crystal  symmetry  system  functional  remark  result
Cs2Lu3VO7  Pca21  Ba replacing Cs, at the allowed chemical potentials that minimize its formation energy  ML-r²SCAN with HSE06 band edges  further charges may be stable  defect formation enthalpy with the Fermi energy at midgap 0.43 eV
Sr2FeAlO6  Fm-3m  vacancy on the Fe sublattice, at the allowed chemical potentials that minimize its formation energy  ML-r²SCAN with HSE06 band edges  further charges may be stable  defect formation enthalpy with the Fermi energy at midgap 4.81 eV
MgSiN2  Pna21  interstitial Si, in the growth that favours it most  ML-r²SCAN with HSE06 band edges  further charges may be stable  defect formation enthalpy with the Fermi energy at midgap 7.52 eV
BaSi2Te5  Fd-3m  As replacing Te  an ML model of the study of a defect (r²SCAN+rVV10, against HSE06's band edges)  further charges may be stable  defect formation enthalpy at mid-gap EF under the growth conditions most favourable to the defect 0.97 eV